Output of a DFT surrogate for materials that may not exist (not simulated directly).

According to ML-r²SCAN, Al3Ir4Li in P4/mmm, #123 has an E_f of -0.84 eV atom⁻¹. At the ML-r²SCAN+U+rVV10 and HSE06 level, CdBeMn2Te2S2 in P-4m2, #115 shows a static dielectric constant of 8.5. According to ML-r²SCAN, CsH3F4 in R-3c, #167 has a hole effective mass of 14.6 m_e. According to ML-r²SCAN, CaP10 in Cmc21, #36 has a high-frequency relative permittivity of 8.8. According to ML-r²SCAN, Cu2Ge4AsN in P6/mmm, #191 has a predicted E_g of 0.00 eV. According to ML-r²SCAN, a-GeSiS (atomic ratio Ge:Si:S = 31:27:42) (remark: a learned potential made the glass) has an ε(0) of 10.8. According to ML-HSE, Dy2MgGeO6 in P21/c (remark: without LO-TO splitting) has a highest phonon wavenumber at q = 0 (without LO–TO splitting) of 698 1/cm. At the ML-r²SCAN+rVV10 with HSE06 band edges level, the cubic TmIn3(110)/tetragonal tungsten trioxide (001) interface (remark: this method failed a lab check; 4f levels left out) shows a Φ_Bn of -0.94 eV. At the ML-r²SCAN level, antiperovskite Li3OI shows a hole effective mass of 1.42 m_e. At the ML-r²SCAN level, Cu5Zn2In in Pbam shows a plasma energy of 8.19 eV. According to ML-r²SCAN, the V2B3/gallium antimonide (001) interface has an interfacial energy σ of 1.83 J/m^2. At the ML-r²SCAN+rVV10 level, SnMgNa2Cs2Te5 in C2, #5 shows a predicted E_g of 1.45 eV. At the ML-r²SCAN level, ZnCuYLi in F-43m, #216 shows an incompressibility of 64 GPa. According to ML-GGA-PBEsol, Ba10La4Cd3Ge2S16 in I4/mmm has an incompressibility of 51.2 GPa. At the ML-r²SCAN+rVV10 level, a-GeSiAs (atomic ratio Ge:Si:As = 19:69:12) (remark: a learned potential made the glass) shows a formation energy of 0.15 eV atom⁻¹. At the ML-r²SCAN+rVV10 level, hexagonal gallium nitride (0001)B on cubic SiC2N4(110) (remark: this method failed a lab check) shows a work of separation of 0.90 J/m^2.